Compound, Space group, Functional, Result
(01-18)-oriented CdInTe2 surface, "R-3m, no. 166", ML-DFT (r2SCAN), E_surf 0.3 J m-2
copper disulfide, "P2/m, no. 10", ML-hybrid DFT (HSE06), estimated band gap Eg 0.0 eV
TlPBr4, "P-1, no. 2", ML-r2SCAN+rVV10, formation energy from the elements -0.6 eV/atom
MoReSi2, P4mm, ML-DFT (r2SCAN), plasma energy ħω_p 4.6 eV